{"compound": "K3Pu2Se6Y", "space_group": "C2/m, no. 12", "method": "ML-r²SCAN", "static dielectric constant": 12.3}
{"compound": "interface of β-Al1.25In0.5Ga0.25O3 with β-(In0.125Ga0.875)2O3 on a (010) β-Al1.5In0.5O3 substrate", "method": "an ML model of a dielectric-dependent hybrid+SOC", "remark": "this method failed a lab check", "hole barrier from the first layer into the second [eV]": -0.12}
{"compound": "Ti(10-10) contact to PtTe2 monolayer", "method": "ML-r2SCAN+rVV10", "unrelaxed work of separation [J/m²]": 3.57}
{"compound": "CuPd(110)–SrO(001) interface", "method": "ML-r2SCAN+rVV10 with HSE06 band edges", "electron barrier [eV]": 2.64}
{"compound": "Nb3Ta on amorphous HfO2 with 7 O/nm² between them", "method": "ML-r²SCAN", "remark": "a learned potential made the glass", "unrelaxed work of separation [J/m²]": 3.10}
{"compound": "interface of InGaAs (In content 43.75%) with Ge on a (001) GaAs substrate", "method": "ML-HSE06+SOC", "remark": "this method failed a lab check", "electron barrier from the first layer into the second [eV]": 0.31}
{"compound": "Au6MnZn", "space_group": "Fm-3m, no. 225", "method": "ML-r²SCAN", "plasma frequency [eV]": 6.04}
{"compound": "Br7Nb3S", "space_group": "P3m1, no. 156", "system": "O at the Br position (O(Br))", "method": "ML-HSE", "remark": "further charges may be stable", "transition level above valence band (0/-1) [eV]": 1.22}
{"compound": "ordered Ga0.8Al0.2Sb", "space_group": "R3m, no. 160", "system": "Mn at the Ga position (Mn(Ga)), under the most favorable growth conditions for the defect", "method": "ML-r2SCAN+rVV10 with HSE06 band edges", "remark": "further charges may be stable", "formation energy with Fermi level in mid gap [eV]": 0.50}
{"compound": "amorphous Zr70Y24La6 oxide", "method": "ML-r2SCAN with HSE06's shift", "remark": "a learned potential made the glass; this method failed a lab check", "predicted Tauc gap [eV]": 5.18}
{"compound": "Si24As24S52 glass (at.%)", "method": "an ML model of a learned potential", "density [g/cm³]": 2.25}
{"compound": "2L-HfAsHO3", "method": "ML-r2SCAN+rVV10", "remark": "this method failed a lab check", "work of separation [J/m²]": 0.341}